A fitted model's guesses for possibly hypothetical materials.

compound; symmetry; case; theory; ionization energy [eV]
Na2ZnS2; P21/c; (11-1) surface; ML-r2SCAN meta-GGA; 4.70
Sc2CO5; P-1; (010) surface; ML-r2SCAN meta-GGA; 7.11